Task: estimate the ML-r2SCAN result for ZnSnO3 in Pnma.
Answer: r2SCAN-calculated ε_inf 4.41

Q: What does ML-r2SCAN give for BeGa₂Se₄ in I4̄?
A: The r2SCAN-calculated ε_inf is 6.71.

Q: What does ML-r2SCAN give for K₂Ag₂PtS₄ in Fddd?
A: The ion-clamped dielectric constant is 6.41.

Task: estimate the ML-r2SCANh result for Li7Nb7TeO24 in R3.
Answer: ion-clamped dielectric constant 4.67

Q: What does ML-r2SCAN give for Cs2NpB2O7 in C2/c?
A: The ion-clamped dielectric constant is 3.09.

Task: estimate the ML-r2SCAN result for BaCaMg₄Mo₂N₈ in P2.
Answer: r2SCAN-calculated ε_inf 5.35

Q: What does ML-HSE06, on the structure from r2SCAN+U give for Sr₂LaMn₃C₆O₁₈ in P3?
A: The high-frequency dielectric constant (HSE06) is 2.86.

Q: What does ML-HSE06, on the structure from r2SCAN+U give for Ba6Mn4Cd2Si6Sn5O36 in I-4?
A: The ion-clamped dielectric constant is 3.48.

Task: estimate the ML-HSE06 result for RbY(BH₄)₄ in I4₁/a.
Answer: ion-clamped dielectric constant 2.38

Q: What does ML-HSE06 give for CrNi₂TeO₆ in P1?
A: The ion-clamped dielectric constant is 4.76.

Task: estimate the ML-HSE06 result for KMg₃GeAs in P4/nmm.
Answer: ion-clamped dielectric constant 8.3

Q: What does ML-HSE06 give for ZnCd₃N₈ in P4₃2₁2?
A: The ion-clamped dielectric constant is 4.57.

Task: estimate the ML-HSE06, on the structure from r2SCAN result for Gd2MgPtO6 in C2/c.
Answer: ion-clamped dielectric constant 4.58

Q: What does ML-r2SCAN give for SrLa2O4 in Fd-3m?
A: The ion-clamped dielectric constant is 3.65.

Q: What does ML-r2SCAN give for EuMg₂OsH₈ in P3̄m1?
A: The ion-clamped dielectric constant is 5.02.

Task: estimate the ML-HSE06, on the structure from r2SCAN+rVV10 result for LaAsSe₃ in P2₁/m.
Answer: high-frequency dielectric constant (HSE06) 11.0

Q: What does ML-r2SCAN give for Nb₆B₂SbO₁₈F₃ in I4̄2m?
A: The r2SCAN-calculated ε_inf is 5.23.

Q: What does ML-r2SCAN give for Mg3Sb2 in Ia-3?
A: The r2SCAN-calculated ε_inf is 8.4.

Q: What does ML-HSE06 give for wurtzite-stannite Ag₂HgSnS₄?
A: The ion-clamped dielectric constant is 6.67.

Task: estimate the ML-r2SCAN and r2SCAN+rVV10 result for SrAs in Immm.
Answer: ion-clamped dielectric constant 7.19

Q: What does ML-HSE06, on the structure from r2SCAN+U+rVV10 give for Mn₃Sn₂MoO₁₂ in P1̄?
A: The ion-clamped dielectric constant is 5.48.

Task: estimate the ML-r2SCAN result for La₂LuBTeSeO₁₀ in Ima2.
Answer: r2SCAN-calculated ε_inf 3.94

Task: estimate the ML-r2SCAN result for NaCrO3F in C2/m.
Answer: ion-clamped dielectric constant 2.61

Q: What does ML-r2SCAN+U+rVV10 and HSE06 give for Rb₂MnBr₆ in Fm3̄m?
A: The ion-clamped dielectric constant is 4.40.